Learned estimates of DFT results for materials that may not exist.

ML-DFT (r2SCAN) run on PtGa4In3Se4S4 in P21, no. 4, at a temperature of 300 K finished: κL (isotopically pure) = 2.30 W m⁻¹ K⁻¹
ML-r²SCAN+rVV10 run on K3AsSe4 in Pnma, no. 62, at a temperature of 300 K finished: κL (isotopically pure) = 0.41 W m⁻¹ K⁻¹
ML-DFT (r2SCAN) run on RuSi4P4 in P1, no. 1 finished: isotropic average of the lattice thermal conductivity tensor at 300 K without isotopic disorder (phonon Boltzmann equation, r2SCAN meta-GGA) = 42 W m⁻¹ K⁻¹
ML-r²SCAN+rVV10 run on BaGa6Ge8Te4Pb5 in P21/c, no. 14, temperature: 300 finished: isotropic average of the lattice thermal conductivity tensor at 300 K without isotopic disorder (phonon Boltzmann equation, r2SCAN meta-GGA) = 0.92 W m⁻¹ K⁻¹
ML-DFT (r2SCAN) run on NaGa3RuO6 in Amm2, at 300 K finished: κL (isotopically pure) = 9.8 W m⁻¹ K⁻¹
ML-DFT (r2SCAN) run on LiOsF6 in R-3, at 300 K finished: κL (isotopically pure) = 1.96 W m⁻¹ K⁻¹
ML-DFT (r2SCAN) run on LiLa2Ge2Bi3O12 in R3, at 300 K finished: κL (isotopically pure) = 1.13 W m⁻¹ K⁻¹
ML-r²SCAN+rVV10 run on CdHgSr2Se4 in I-42m, no. 121 finished: isotropic average of the lattice thermal conductivity tensor at 300 K without isotopic disorder (phonon Boltzmann equation, r2SCAN meta-GGA) = 0.60 W m⁻¹ K⁻¹
ML-r²SCAN+rVV10 run on GaInTl2Te4 in P4/nbm, no. 125, temperature: 300 finished: isotropic average of the lattice thermal conductivity tensor at 300 K without isotopic disorder (phonon Boltzmann equation, r2SCAN meta-GGA) = 0.49 W m⁻¹ K⁻¹
ML-DFT (r2SCAN) run on KTlS2H2 in I4/m, no. 87 finished: isotropic average of the lattice thermal conductivity tensor at 300 K without isotopic disorder (phonon Boltzmann equation, r2SCAN meta-GGA) = 0.64 W m⁻¹ K⁻¹
ML-r²SCAN+rVV10 run on NaZnSb in Pnma, temperature: 300 finished: isotropic average of the lattice thermal conductivity tensor at 300 K without isotopic disorder (phonon Boltzmann equation, r2SCAN meta-GGA) = 1.52 W m⁻¹ K⁻¹
ML-DFT (r2SCAN) run on Zr2HfK6P6O24 in P-3, no. 147 finished: isotropic average of the lattice thermal conductivity tensor at 300 K without isotopic disorder (phonon Boltzmann equation, r2SCAN meta-GGA) = 0.82 W m⁻¹ K⁻¹